Estimates, from a fitted model

# ML-estimated formation enthalpy [eV atom⁻¹]; ML-estimated thermal conductivity κ [W/(m K)]
Y3Se4 -2.1, 3.4
IrLi8 -0.06, 41
SnIBr (tin(II) bromide iodide) -0.66, 0.65
HoIS -2.1, 1.9
FeS1.197Se0.133 -0.55, 3.3
Sr3WBr2O5 -2.8, 1.3
NaAsH2SO3 -1.2, 1.2
LiTl2S3Cl (Fd-3m) -0.71, 0.54
Ge3Bi2S6 -0.40, 1.0
Al3Rh2 -0.9, 47
RbAuI4 -0.63, 0.44
AlSOF7 -2.7, 2.0
Ca2(CCs2)F2 -1.9, 1.0
Nd4B2O9 -3.5, 2.7
Cd13Si10H12O34F10 -2.2, 2.3
CuH2Br2O7 -0.34, 1.5